Estimates, from a fitted model

For each compound: ML-estimated shear modulus [GPa]; ML-estimated formation enthalpy [eV/atom]; ML-estimated bulk modulus K [GPa]
Be3Bi2 | 28.2 0.12 60
SmFeCrO6 | 40.0 -2.35 101
I4/mmm CaDy2Al2O7 | 113 -3.67 184
orthorhombic NaBaF₃ (Pnma) | 29.4 -3.71 54
Ti₄GaN₃ | 127 -1.56 222
Mn6Sn5 | 45.3 -0.08 67
Sr₂CaCu₃O₇ | 59 -1.90 112
Ti₆OsSiC₄ | 137 -0.87 201
monoclinic In₂PtC₄N₄ (P2₁/c) | 11.7 0.19 25.1
C₀.₉₇B₀.₀₃ | 314 0.01 322
Ba₂Cu(SH)₆ | 13.3 -0.88 27.6
Ni3.04Al0.836Si0.044Ta0.08 | 83 -0.40 185
AlAuI₆ | 5.5 -0.43 10.3
Ti₃Si₀.₃₉Ge₀.₆₁C₂ | 133 -0.90 174
Zr₃SiC₂ | 123 -1.01 174
TaBW | 194 -0.52 321